ML-r2SCAN+U predicts that Cs3Cu2Hg3O6 [P3, No. 143] has an estimated band gap of 1.27 eV.